However they are worded, all statements below give machine-learned estimates of the named method's results, not calculations or measurements. Some random noise has been added.

For reference, the ML-r2SCAN+rVV10 relaxed separation work for Ir(111) bonded to RuB2(110) (ruthenium diboride structure) with an amount of F equivalent to 0.18 ML in between (remark: this method has passed no lab check, and failed one on pairs that react) is 1.81 J/m2.
Applied to a complex of a single Nb interstitial and a single W atom replacing Sn at nearest-neighbour separation in SnO, ML-HSE06 gives the binding energy (energy released when two neutral defects form a neutral pair) as about 0.4 eV.
Going by ML-HSE06, the interstitial trapping energy (energy before capture minus energy after, neutral charge states throughout) for Si containing an extra Au atom between lattice sites attached to a single B2V defect should be about 4.94 eV.
Here the segregation energy per dopant atom for Zn on the Si sublattice at the interface that Si(001) forms with amorphous SiO1.22N0.52 (remark: an idealized interface; a learned potential made the glass) is given by ML-r2SCAN as -0.22 eV.
The ML-r2SCAN result for the interface segregation energy of interstitial vanadium at the junction of CoSi2 and Si(111) (remark: an idealized interface) is -3.0 eV.
This section concerns Bi on a host lattice site at the junction of HfIr3 and Si(001) (remark: an idealized interface), whose interface segregation energy (referenced to the dopant inside the semiconductor, negative if the best interface site attracts it) in ML-r2SCAN is -1.71 eV.
Note on an overlayer of In(101) on HfSiO4(101) (zircon structure) with Cl at an areal density of 12.0 nm^-2 at the buried interface (remark: this method failed a lab check: a work of adhesion's change between two substrates): relaxed work of separation (cost per unit area of detaching the film, with the impurity on the more favourable face) with ML-r2SCAN+rVV10 is 0.7 J/m².
Density functional theory with ML-HSE06 puts the complex binding energy (sum of the two neutral formation energies minus that of the neutral pair) for Ti at an interstitial site paired with Mo substituting for Hf at nearest-neighbour distance in monoclinic HfO2 at 5.2 eV.
The ML-HSE06 data give the pair binding strength (energy by which the neutral pair lies below its separate neutral constituents) for the Co-on-Ge substitution immediately neighbouring Sn occupying one Ge site in Ge as 0.00 eV.
Method: ML-r2SCAN; property: relaxed adhesion energy (work per area to split the interface, minimized over which surface keeps the impurity); structure: Cu(111) in contact with Ta-ended TaN(0001) (tungsten carbide structure) across an interface containing F at a dose of 5.8e14 cm^-2 (remark: not checked against measurements); value: 1.4 J/m2.
ML-r2SCAN segregation energy (negative when the best interface site is more stable than a site inside the semiconductor) for the TiSb (relaxed from COD 1531830)/Si(001) heterointerface hosting one Be atom in place of a host Si atom (remark: an idealized interface): -1.9 eV.
With ML-r2SCAN+rVV10, the relaxed adhesion energy (work per area to split the interface, minimized over which surface keeps the impurity) for ζ-Fe2N-type Mo2C(111) covered first with 8.2 atoms/nm² of H and then with TiN(001) (remark: this method has passed no lab check, and failed one on pairs that react) is 1.78 J/m2.
We consider one Si atom in place of a host B atom and Cl on the As sublattice side by side in zinc-blende BAs (remark: all defects neutral), for which the ML-HSE06 pairwise binding energy is about 0.4 eV.
Q: What is the ML-HSE06 binding energy (separated minus paired, all defects neutral) for a single Au atom replacing Ge and a vacant O site side by side in GeO2 (P3121)? A: 3.6 eV.
Q: What is the ML-r2SCAN interface segregation energy (lowest-energy interface site minus semiconductor bulk site) for one W atom in an interstitial position in the interfacial region of Tl/Si(001) (remark: an idealized interface)? A: -0.8 eV.
Applied to SiO2(0001) (quartz structure) covered first with F at an areal density of 3.2 nm^-2 and then with Co(0001) (remark: not checked against measurements), ML-r2SCAN gives the relaxed work of separation (impurity left on the energetically preferred surface) as 0.2 J/m².
If you need the pairing energy (isolated neutral defects minus neutral pair, positive if bound) for a complex of P at a site normally held by Mo and H at a site normally held by S at nearest-neighbour separation in monolayer MoS2, ML-HSE06 gives 1.8 eV.
We report the ML-HSE06 binding energy (separated minus paired, all defects neutral) for a defect pair in Ge with a single vacancy next to a substitutional Pt atom as about 1.42 eV.
